SnO(001) (litharge type) with a Pd(001) overlayer by ML-r2SCAN+rVV10 with HSE06 band edges → Φ<sub>Bn</sub> 0.01 eV
BaO-terminated BaSnO<sub>3</sub>(001) (cubic perovskite type) with a Ni(001) overlayer by ML-r2SCAN+rVV10 with HSE06 band edges → Φ<sub>Bn</sub> -0.28 eV
LaInO<sub>3</sub>(001) (orthorhombic perovskite type) with a Fe(110) overlayer by ML-r2SCAN+rVV10 with HSE06 band edges → Φ<sub>Bn</sub> 1.04 eV
KBr(001) (rock salt type) with an Au(111) overlayer by ML-r2SCAN+rVV10 with HSE06 band edges → Φ<sub>Bn</sub> 3.19 eV
Al<sub>2</sub>O<sub>3</sub>(100) (β-gallia structure) with a Zr(0001) overlayer by ML-r2SCAN+rVV10 with HSE06 band edges → Φ<sub>Bn</sub> 1.83 eV
Ir(111) on LaGaO3(120) (orthorhombic perovskite structure) by ML-r2SCAN+rVV10 with HSE06 band edges → Φ<sub>Bn</sub> 2.86 eV
SnO2-terminated BaSnO<sub>3</sub>(001) (cubic perovskite type) with a Sb(0001) overlayer by ML-r2SCAN+rVV10 with HSE06 band edges → Φ<sub>Bn</sub> 0.13 eV
LaPO<sub>4</sub>(001) (monazite type) with a Rh(111) overlayer by ML-r2SCAN+rVV10 with HSE06 band edges → Φ<sub>Bn</sub> 3.67 eV
Li<sub>2</sub>O(110) (antifluorite type) with a RuAl(110) overlayer by ML-r2SCAN+rVV10 with HSE06 band edges → Φ<sub>Bn</sub> 3.41 eV
C(110) (diamond structure) with a Ni(111) overlayer by ML-r2SCAN+rVV10 with HSE06 band edges → Φ<sub>Bn</sub> 4.15 eV
TiO2-terminated BaTiO<sub>3</sub>(001) (cubic perovskite type) with a Sr(001) overlayer by ML-r2SCAN+rVV10 with HSE06 band edges → Φ<sub>Bn</sub> -0.26 eV
Li<sub>2</sub>SiO<sub>3</sub>(100) (lithium metasilicate type) with a RuAl(110) overlayer by ML-r2SCAN+rVV10 with HSE06 band edges → Φ<sub>Bn</sub> 3.16 eV